According to ML-r²SCAN with hybrid band edges, the interface between a-SiO1.45N0.36 and Si (remark: a learned potential made the glass; this method failed a lab check) has a ΔEc (insulator relative to the semiconductor) of 2.7 eV.

According to ML-r²SCAN+rVV10 with HSE06 band edges, a LaPd3 (100) (Pm-3m) contact to NaBr (100) (Fm-3m) (remark: this method failed a lab check) has a φBn of 1.7 eV.

At the ML-r2SCAN level, the yttrium monoaluminate(001) surface [Pnma, orthorhombic] (from the bulk band edges) shows an IP of 6.7 eV.

According to ML-HSE06, Si19.8Ta8.3Sc7.9O48N16 glass (remark: a learned potential made the glass) has an estimated E_gap (incl. tail states) of 3.9 eV.

According to ML-r2SCAN, the Ba3InSnPdPb5(100) surface [I-43m, cubic] has a surface energy γ of 0.5 J/m^2.

According to ML-r²SCAN with HSE06 band edges, Mg(Zn) in MgCd2ZnS4 [Pc, monoclinic] (in the growth that favours it most) (remark: further charges may be stable) has a formation energy for EF in the middle of the band gap of 0.0 eV.

At the ML-HSE06 level, the molybdenum trichloride oxide(001) surface [P21/c, monoclinic] (from the bulk band edges) shows an IP of 8.1 eV.

At the ML-HSE06 level, C12H10Nd2O16 [P1, triclinic] (remark: 4f levels left out) shows an estimated Eg of 5.2 eV.

According to ML-r²SCAN+rVV10 with HSE06 band edges, Ni(001) on Na2O(111) (antifluorite structure) has a φBn of 2.5 eV.

At the ML model of a learned potential level, Si28.8Al5.5O65.8 glass shows a ρ of 2.2 g cm⁻³.

According to ML-r2SCAN, Ta3B4 on CdTe (110) has an interface energy of 1.8 J/m^2.

According to ML-r2SCAN, gallium-calcium-germanium-tellurium glass (26 at.% Ga, 20 at.% Ca, 22 at.% Ge and 32 at.% Te) (remark: a learned potential made the glass) has a static dielectric constant of 20.

At the ML-r2SCAN level, the (011) surface of KAuC [Cmcm] shows a surface energy γ of 0.3 J/m^2.

According to ML-HSE06, Rb2PdZn3F12 [C2/m, monoclinic] has an estimated Eg of 3.4 eV.

According to ML-r²SCAN+rVV10, the LiCuAl2Te4(110) surface [I-42m, tetragonal] has an IP of 5.3 eV.

According to ML-HSE06, La19Si15Ti2.6O63.5 glass (remark: a learned potential made the glass) has an estimated E_gap (incl. tail states) of 5.2 eV.